Surrogate-model predictions

{"compound": "Si3N4", "system": "Y_int with charge +3, β-phase", "method": "surrogate r2SCAN", "migration barrier [eV]": 0.32}
{"compound": "zinc-blende GaAs", "system": "migration of the vanadium interstitial, q = +1", "method": "ML-estimated r²SCAN", "migration barrier [eV]": 0.97}
{"compound": "monoclinic Ga2O3", "system": "N substituting for O next to interstitial O", "method": "surrogate HSE06", "binding energy (positive if they attract) (N_O(+1) + O_i(+1) → N_O–O_i(+2)) [eV]": 1.64}
{"compound": "alpha-quartz SiO2", "space_group": "P3221", "system": "1NN complex of Y on the Si sublattice with Mg on the Si sublattice", "method": "ML-HSE06", "binding energy associated with Mg_Si(+1) + Y_Si(0) → Mg_Si–Y_Si(+1) [eV]": 2.76}
{"compound": "α-Al2O3", "system": "Sc_Al-Sr_Al pair", "method": "surrogate HSE06", "remark": "shallow levels aren't counted", "ε(+1/0) referenced to the valence band edge [eV]": 0.82}
{"compound": "wurtzite ZnO", "system": "Ti_Zn substitution paired with a Li atom at an interstitial site", "method": "ML-predicted HSE06", "stabilization energy of the pair in Ti_Zn(+2) + Li_i(+1) → Ti_Zn–Li_i(+3) [eV]": -0.97}
{"compound": "polar orthorhombic HfO2", "system": "nearest-neighbour configuration of a single N atom replacing O and a single Cu interstitial", "method": "surrogate HSE06", "remark": "shallow levels aren't counted", "transition level above valence band (+1/0) [eV]": 2.53}
{"compound": "wurtzite AlN", "system": "Hf on the Al sublattice in the first coordination shell of a single Ni interstitial", "method": "ML-predicted HSE06", "energy gain upon Hf_Al(+1) + Ni_i(0) → Hf_Al–Ni_i(+1) [eV]": 0.37}
{"compound": "cubic BN", "system": "pair made of a vanadium interstitial defect and Nb replacing B", "method": "estimated HSE06", "remark": "shallow levels aren't counted", "(2+/3+) thermodynamic transition level below the conduction band edge [eV]": 3.79}
{"compound": "4H-SiC", "system": "nearest-neighbor pair of a Cu atom at an interstitial site and a vacancy on the C site", "method": "ML-estimated HSE06", "remark": "shallow levels aren't counted", "depth of the +1/0 level below the CBM [eV]": 1.31}
{"compound": "HfZrO4", "space_group": "Pc", "system": "Ca on Hf's site next to interstitial Li, an ordered alloy", "method": "estimated HSE06", "binding energy with the Fermi level at the host's own trapped hole's level [eV]": 0.31}
{"compound": "crystalline InGaZnO4, with Ga and Zn ordered in rows", "system": "first-neighbour pair formed by Ga at an interstitial site and Mg substituting for In", "method": "ML-predicted HSE06", "binding energy associated with Mg_In(-1) + Ga_i(+3) → Mg_In–Ga_i(+2) [eV]": 2.55}
{"compound": "rutile GeO2", "space_group": "P42/mnm", "system": "nearest-neighbour configuration of one Lu atom in place of a host Ge atom and N at a site normally held by O", "method": "ML-predicted HSE06", "reaction energy gain for Lu_Ge(0) + N_O(+2) → Lu_Ge–N_O(+2) [eV]": 2.03}
{"compound": "wurtzite GaN", "system": "complex of Y occupying one Ga site and one La atom in place of a host Ga atom at nearest-neighbour separation", "method": "ML-HSE06", "remark": "shallow levels aren't counted", "+1/0 level, VBM-referenced [eV]": 0.23}
{"compound": "cubic diamond (C)", "system": "Be on C's site next to interstitial F", "method": "ML-HSE06", "neutral binding energy [eV]": 3.58}
{"compound": "tetragonal SrTiO3", "space_group": "I4/mcm", "system": "Ca_Ti-Zr_Ti pair", "method": "ML-predicted HSE06", "remark": "shallow levels aren't counted", "0/-2 transition level relative to the CBM (downward) [eV]": 2.54}
{"compound": "CoSi2", "system": "He_int, fluorite-type", "method": "ML-predicted r2SCAN", "migration energy [eV]": 0.34}
{"compound": "In0.5Ga0.5As, with In and Ga in alternate (001) planes (the real alloy is mostly random)", "system": "substitutional boron on the indium sublattice paired with substitutional yttrium on the indium sublattice", "method": "estimated HSE06", "binding energy associated with B_In(0) + Y_In(0) → B_In–Y_In(0) [eV]": 0.11}
{"compound": "alpha-SnO", "space_group": "P4/nmm", "system": "one Si atom in place of a host Sn atom with a single Ag atom replacing Sn as its nearest neighbour", "method": "ML-HSE06", "remark": "shallow levels aren't counted", "0/-1 thermodynamic level (from VBM) [eV]": 0.3}
{"compound": "Sc2O3", "system": "diffusing B interstitials in the -1 charge state, bixbyite", "method": "estimated HSE06", "migration barrier [eV]": 1.77}
{"compound": "Cu2O", "space_group": "Pn-3m", "system": "1NN complex of Cl at a site normally held by O with one Sr atom in place of a host Cu atom", "method": "ML-predicted HSE06", "complex binding energy, Cl_O(-1) + Sr_Cu(+1) → Cl_O–Sr_Cu(0) [eV]": 0.84}
{"compound": "CdTe", "space_group": "F-43m", "system": "0 state of diffusing W interstitials, zinc-blende", "method": "estimated r2SCAN", "migration barrier [eV]": 0.92}
{"compound": "A-lanthanum oxide", "system": "complex formed by a vacancy on the oxygen sublattice and a vanadium interstitial defect", "method": "ML-predicted HSE", "remark": "shallow levels aren't counted", "transition level above valence band (+4/+3) [eV]": 2.83}
{"compound": "ZrSiO4", "system": "Sn interstitial in charge state 0, zircon-type", "method": "ML-r2SCAN", "migration barrier [eV]": 0.38}
{"compound": "Ge", "system": "vacancy-assisted O on Ge sites (with V_Ge) carrying total charge +1, diamond-cubic", "method": "estimated r2SCAN", "migration barrier [eV]": 1.35}
{"compound": "In2O3", "space_group": "Ia-3", "system": "As in interstitial configuration, q = -1, bixbyite", "method": "surrogate HSE06", "migration enthalpy [eV]": 1.32}
{"compound": "ZnTe", "space_group": "F-43m", "system": "Ga_Zn-Hf_Zn pair", "method": "estimated HSE06", "binding energy associated with Ga_Zn(+1) + Hf_Zn(+2) → Ga_Zn–Hf_Zn(+3) [eV]": -0.47}
{"compound": "cubic ZnS", "system": "Ca_Zn-Cl_S complex", "method": "surrogate HSE06", "binding energy (attraction positive) for Ca_Zn(0) + Cl_S(+1) → Ca_Zn–Cl_S(+1) [eV]": 0.23}
{"compound": "Si", "system": "vanadium interstitial defect neighboring a Si interstitial", "method": "ML-HSE06", "binding energy (positive if they attract) (Si_i(0) + vanadium_i(0) → Si_i–vanadium_i(0)) [eV]": 2.46}
{"compound": "CaF2", "space_group": "Fm-3m", "system": "vacancy-mediated sulfur diffusion, fluorite-type, on F's site, paired with a vacancy of F, charge 0", "method": "estimated HSE06", "diffusion barrier [eV]": 1.51}
{"compound": "rutile TiO2", "system": "vacancy of Ti next to interstitial Ni", "method": "ML-predicted HSE06", "remark": "shallow levels aren't counted", "transition level for +2/-2 relative to the VBM [eV]": 0.95}